Compound & Method & Remark & Formation energy [eV atom⁻¹] \\
\hline
amorphous Zn62Au38 oxide & ML-r²SCAN+rVV10 & a learned potential made the glass & -1.23 \\